Approximate values from a learned model for known or invented materials (not simulated directly)

With ML-r2SCAN, quasi-harmonic to first order, we obtain for Zr3Ga2 (P4/mbm) a r²SCAN orientation-averaged coefficient of linear thermal expansion at 300 K of 8.5 ×10⁻⁶ K⁻¹.
With ML-r2SCAN, quasi-harmonic to first order, we obtain for La3Mg2ZnCu3Rh3 (C2) a r²SCAN orientation-averaged coefficient of linear thermal expansion at 300 K of 13.5 ×10⁻⁶ K⁻¹.
With ML-r2SCAN, quasi-harmonic to first order, we obtain for TaV2N2 (Immm) a r²SCAN orientation-averaged coefficient of linear thermal expansion at 300 K of 5.5 ×10⁻⁶ K⁻¹.
With ML-r2SCAN meta-GGA, we obtain for Mn₃FeB₄ (Pm, #6) a mean linear CTE at 300 K of 8.1 ×10⁻⁶ K⁻¹.